InScS₃ (space group P2₁/m), antisite sulfur on the indium sublattice, in the growth limit that most favours this defect
functional: ML-r2SCAN+rVV10 with HSE06 band edges
remark: further charges may be stable
midgap formation energy: 1.27 eV

Cu2ZnGeSe2O2 (space group C2), Cu vacancy, in the growth that favours it most
functional: ML-r2SCAN with HSE06 band edges
remark: further charges may be stable
midgap formation energy: 0.24 eV

Zn₂Al₂Se₅ (space group C2), selenium-site phosphorus
functional: an ML model of the study of a defect (r2SCAN, against HSE06's band edges)
remark: further charges may be stable
defect formation energy at mid-gap under the most favorable growth conditions: 0.69 eV

CO₂ (space group Pbca), manganese interstitial, in the growth limit that most favours this defect
functional: ML-r2SCAN with HSE06 band edges
remark: further charges may be stable
midgap formation energy: 3.44 eV

Mg₂PN₃ (space group C2/m), antisite magnesium on the phosphorus sublattice, in the growth limit that most favours this defect
functional: ML-r2SCAN with HSE06 band edges
remark: further charges may be stable
midgap formation energy: 2.28 eV

BaAg₂GeSe₄ (space group I222), germanium-site rhodium, in the growth limit that most favours this defect
functional: ML-r2SCAN+rVV10 with HSE06 band edges
remark: further charges may be stable
midgap formation energy: 1.02 eV

MgCN₂ (space group R3̄m), magnesium-site copper, in the growth limit that most favours this defect
functional: ML-r2SCAN with HSE06 band edges
remark: further charges may be stable
midgap formation energy: 3.45 eV

B₂O₃ (space group Cmc2₁), oxygen-site fluorine, in the growth limit that most favours this defect
functional: ML-r2SCAN with HSE06 band edges
remark: further charges may be stable
midgap formation energy: 1.76 eV

CsScCdS₃ (space group Cmcm), hydrogen interstitial, in the growth limit that most favours this defect
functional: ML-r2SCAN+rVV10 with HSE06 band edges
remark: further charges may be stable
midgap formation energy: 1.61 eV

Sc₂SeTe₂ (space group Immm), tellurium self-interstitial, in the growth limit that most favours this defect
functional: ML-r2SCAN with HSE06 band edges
remark: further charges may be stable
midgap formation energy: 1.12 eV

SrMgSi (space group Pnma), strontium self-interstitial, in the growth limit that most favours this defect
functional: ML-r2SCAN with HSE06 band edges
remark: further charges may be stable
midgap formation energy: 4.02 eV

Mg3Nb6O11 (space group P-3m1), Cl on O's site, in the growth that favours it most
functional: ML-r2SCAN with HSE06 band edges
remark: further charges may be stable
midgap formation energy: 1.30 eV

SrSi₆N₈ (space group Imm2), nitrogen-site oxygen, in the growth limit that most favours this defect
functional: ML-r2SCAN with HSE06 band edges
remark: further charges may be stable
midgap formation energy: 0.05 eV

Mg3SrO4 (space group Cmmm), interstitial Mg, in the growth that favours it most
functional: ML-r2SCAN with HSE06 band edges
remark: further charges may be stable
midgap formation energy: 1.50 eV

Zn₂SiO₄ phase IV, nickel interstitial
functional: an ML model of the study of a defect (r2SCAN, against HSE06's band edges)
remark: further charges may be stable
defect formation energy at mid-gap under the most favorable growth conditions: 1.38 eV

Mg₂SnTe₂I₂ (space group R3̄m), hydrogen interstitial
functional: an ML model of the study of a defect (r2SCAN+rVV10, against HSE06's band edges)
remark: further charges may be stable
defect formation energy at mid-gap under the most favorable growth conditions: 1.42 eV